Estimated by a model fitted to DFT

compound, theory, remark, result
Cmcm CrB(111) on P-3m1 Pr2O3(0001), surrogate r²SCAN+rVV10, this method failed a lab check: work of separation, ideal work of separation (W_sep) 1.65 J/m2
hexagonal BaNiO3(11-20) covered by cubic YN(100), surrogate r²SCAN+rVV10, -, ideal work of separation (W_sep) 1.26 J/m2
rhombohedral RbDyS2(10-14) covered by cubic TiC(100), surrogate r²SCAN+rVV10, this method failed a lab check: work of separation, ideal work of separation (W_sep) 0.69 J/m2
tetragonal Sn(110) covered by cubic PtAl(111), surrogate r²SCAN+rVV10, -, ideal work of separation (W_sep) 2.42 J/m2
Pnma CaZrO3(100) on F-43m GaP(110), surrogate r²SCAN+rVV10, -, ideal work of separation (W_sep) 1.33 J/m2
tetragonal CuGaTe2(110) covered by hexagonal YSi2(10-10), surrogate r²SCAN+rVV10, this method failed a lab check: work of separation, ideal work of separation (W_sep) 0.82 J/m2
cubic Rb2O(111) covered by tetragonal Pb2ZrTiO6(110) [perovskite (100)], surrogate r²SCAN+rVV10, -, ideal work of separation (W_sep) 1.11 J/m2
orthorhombic Cu3AsS4(110) covered by cubic Mo(100), surrogate r²SCAN+rVV10, this method failed a lab check: work of separation, ideal work of separation (W_sep) 3.56 J/m2
rhombohedral NaInSe2(01-12) covered by tetragonal SrMoO4(001), surrogate r²SCAN+rVV10, -, ideal work of separation (W_sep) 0.36 J/m2
monoclinic SrNb2O6(010) covered by orthorhombic GeSe(001), surrogate r²SCAN+rVV10, -, ideal work of separation (W_sep) 0.43 J/m2
rhombohedral Y2C(0001) covered by monoclinic Ni3Sn4(100), surrogate r²SCAN+rVV10, -, ideal work of separation (W_sep) 2.88 J/m2
cubic CdF2(111) covered by cubic HfRu(100), surrogate r²SCAN+rVV10, this method failed a lab check: work of separation, ideal work of separation (W_sep) 3.04 J/m2
rhombohedral SnSb2Te4(0001) covered by orthorhombic LaAsTe(001), surrogate r²SCAN+rVV10, -, ideal work of separation (W_sep) 0.55 J/m2
tetragonal Nb4O5(101) covered by orthorhombic Cu3Al(021), surrogate r²SCAN+rVV10, -, ideal work of separation (W_sep) 1.91 J/m2
tetragonal Ir3Si(001) covered by W(110) (Pm-3n), surrogate r²SCAN+rVV10, -, ideal work of separation (W_sep) 6.02 J/m2
Tl(0001)/rutile-structured IrO2(100), surrogate r²SCAN+rVV10, "this method has passed no lab check, and failed one on pairs that react", separation work 1.61 J/m2